BiS (bismuth monosulfide) (R-3m, rhombohedral) datasheet
ML-estimated modulus of compression (typ.): 48.4 gigapascals
LaBa2Se6Ir datasheet
ML-estimated modulus of compression (typ.): 52 gigapascals
GeOs (P213, cubic) datasheet
ML-estimated modulus of compression (typ.): 231 gigapascals
Bi0.22Ga1.78Te1.75Se1.19 datasheet
ML-estimated modulus of compression (typ.): 38.3 gigapascals
NdScTe3S6W3 datasheet
ML-estimated modulus of compression (typ.): 53 gigapascals
Mg0.33Fe0.67O datasheet
ML-estimated modulus of compression (typ.): 156 gigapascals
ErSb2 datasheet
ML-estimated modulus of compression (typ.): 45.0 gigapascals
SnGeO3 datasheet
ML-estimated modulus of compression (typ.): 21.2 gigapascals